These calculated values have been blurred a little, so none is exact

crystal & symmetry & system & functional & remark & result \\
\hline
orthorhombic Si2N2O & - & vacancy left by a missing O atom as a nearest neighbour of an empty O lattice site & approximate HSE06 & - & binding energy (positive if they attract) (v_O(0) + v_O(+2) → v_O–v_O(+2)) -0.32 eV \\
monoclinic HfO2 & P21/c & nearest-neighbor pair of a vacant hafnium site and fluorine on the oxygen site & approximate HSE06 & v_Hf(-4) may not be converged & binding energy evaluated at the conduction band's bottom 1.59 eV \\
α-quartz GeO2 & P3121 & 1NN complex of the O vacancy with Hf at a site normally held by Ge & approximate HSE06 & - & E(+2/0) − E_VBM 3.38 eV \\
β-Ga2O3 & - & C_O-Ga_i pair & approximate HSE06 & - & binding energy of the complex formed via C_O(0) + Ga_i(+3) → C_O–Ga_i(+3) 0.67 eV \\
Ni & Fm-3m & migration of interstitial He, fcc & approximate r2SCAN & - & rate-limiting migration barrier (in all three dimensions) 0.06 eV \\
4H-SiC & - & Be on Si's site next to Sc on Si's site & approximate HSE06 & Be_Si–Sc_Si can rearrange into a lower defect & energy released by the reaction Be_Si(-2) + Sc_Si(-1) → Be_Si–Sc_Si(-3) -0.92 eV \\
bulk 2H-WS2 & - & V_S vacancy next to a vacant W site & approximate HSE06 & a lower state of v_S–v_W(-1) may be missing & ε(0/-1) measured down from the conduction band edge 1.61 eV \\
quartz (SiO2) & P3221 & sodium atom at an interstitial site beside germanium on the silicon site & approximate HSE06 & - & reaction energy gain for Ge_Si(0) + Na_i(+1) → Ge_Si–Na_i(+1) 0.22 eV \\
silicon & - & extra O atom between lattice sites and a single O interstitial on neighbouring sites & approximate HSE06 & - & binding energy (Fermi level at the conduction band's bottom) 0.71 eV \\
monoclinic ZrO2 & P21/c & complex of one Ta atom in place of a host Zr atom and Y substituting for Zr at nearest-neighbour separation & approximate HSE06 & - & Fermi-level-dependent binding energy at mid-gap 0.12 eV \\
Hf0.5Zr0.5O2 in hafnia's polar orthorhombic form, with Hf and Zr in alternate (001) planes & - & single Ga atom replacing Hf immediately neighbouring Ga on the Hf sublattice & approximate HSE06 & - & energy lowering upon pairing, Ga_Hf(-1) + Ga_Hf(-1) → Ga_Hf–Ga_Hf(-2) 0.03 eV \\
CaF2 & Fm-3m & complex of an interstitial H atom and interstitial H at nearest-neighbour separation & approximate HSE06 & - & energy of the +2/0 transition above the valence band top 3.73 eV \\
HfSiO4 & I41/amd & -1 state of B on interstitial sites, zircon-type & approximate r2SCAN & - & long-range migration barrier (along [0 1 0]) 1.91 eV \\
2H-MoS2 & - & one Cl atom in place of a host S atom adjacent to Ti substituting for Mo & approximate HSE06 & - & binding energy for E_F pinned at the valence band's top 0.66 eV \\
fcc Ag & - & vacancy-mediated Ta_Ag (V_Ag partner) & approximate r2SCAN & The lowest form has the vacancy as far from the guest as the definition allows, so they may repel, and be kept together only by the definition & hopping barrier for long-range diffusion (in all three dimensions) 1.25 eV \\
α-Al2O3 & - & C at a site normally held by O with N on the O sublattice as its nearest neighbour & approximate HSE06 & - & binding energy for C_O(-2) + N_O(-1) → C_O–N_O(-3) -0.42 eV \\
zinc-blende GaAs & - & 1NN complex of the N_As substitutional defect with an interstitial Li atom & approximate HSE06 & the host may rearrange around N_As–Li_i(-1) & fixed-charge binding energy (q = -1) 0.2 eV \\
ZrSiO4 & I41/amd & interstitial Cl diffusion, zircon-type, charge +1 & approximate HSE06 & - & hopping barrier for long-range diffusion (along [0 0 1]) 0.27 eV \\
wurtzite ZnO & - & complex of indium on the zinc site and a N_O substitution & approximate HSE06 & - & binding energy (attraction positive) for In_Zn(+1) + N_O(-1) → In_Zn–N_O(0) 0.76 eV \\
In2O3 & Ia-3 & Fe atom at an interstitial site, q = +2, bixbyite, unpaired electrons: 4 & approximate r2SCAN & - & long-range migration barrier (in all three dimensions) 0.66 eV \\
CuAu-I ordered InGaAs2 & P-4m2 & Si atom occupying a Ga site paired with Zn on the Ga site, an ordered alloy & approximate HSE06 & - & binding energy (Fermi level at the conduction band's bottom) 0.53 eV \\
NiSi & - & Ru on the Ni site paired with a Ni vacancy, orthorhombic & approximate r2SCAN & - & diffusion barrier (along [1 0 0]) 2.94 eV \\
bulk hexagonal BN & - & Ge(i) with charge +2 & approximate r2SCAN & - & activation energy for migration (within the (0 0 1) plane) 0.7 eV \\
Cu2O & Pn-3m & complex of nitrogen in place of one oxygen atom and the copper vacancy & approximate HSE06 & - & 0/-1 transition level relative to the CBM (downward) 1.48 eV \\
LiTaO3 & R3c & C in interstitial configuration with charge +4, rhombohedral & approximate HSE06 & In r2SCAN a form with the displaced host atom further from the guest, or the host further rearranged, lies up to 0.2 eV below the lowest compact form & kinetic barrier to long-range diffusion (in all three dimensions) 1.87 eV \\
InGaZnO4 & P2/m & complex of lithium on the zinc site and magnesium substituting for zinc, an ordered alloy & approximate HSE06 & - & location of ε(0/-1) above the valence band edge 0.42 eV \\
diamond & - & As_C-P_C pair & approximate HSE06 & As_C–P_C(0) has rearranged away from the named sites; the host may rearrange around As_C–P_C(0); As_C–P_C(-1) has rearranged away from the named sites; the host may rearrange around As_C–P_C(-1) & location of ε(0/-1) above the valence band edge 3.64 eV \\
wurtzite GaN & - & nearest-neighbor pair of substitutional lithium on the gallium sublattice and substitutional boron on the gallium sublattice & approximate HSE06 & the host may rearrange around B_Ga–Li_Ga(+1) & complex binding energy, B_Ga(0) + Li_Ga(+1) → B_Ga–Li_Ga(+1) 1.06 eV \\
hexagonal La2O3 & P-3m1 & Zr_La-O_i pair & approximate HSE06 & the host may rearrange around Zr_La–O_i(-3) & binding energy (positive if they attract) (Fermi level at the conduction band's bottom) 0.58 eV \\
cubic Y2O3 & Ia-3 & single Ca atom replacing Y paired with Zr occupying one Y site at nearest-neighbour distance & approximate HSE06 & - & -1/-2 level relative to the VBM 5.85 eV \\
rock-salt TiN & - & Ti-site Si with an adjacent Ti vacancy & approximate r2SCAN & The lowest form has the vacancy as far from the guest as the definition allows, so they may repel, and be kept together only by the definition & migration enthalpy (in all three dimensions) 4.1 eV \\
tetragonal SrTiO3 & - & nearest-neighbour configuration of the Sc-on-Ti substitution and the Mg_Ti substitutional defect & approximate HSE06 & sensitive to the host's soft mode; the perfect host can distort, which the reference lacks; Mg_Ti–Sc_Ti(0) has rearranged away from the named sites; the host may rearrange around Mg_Ti–Sc_Ti(0); the host may rearrange around Mg_Ti(0) & charge-neutral pair binding energy 0.48 eV \\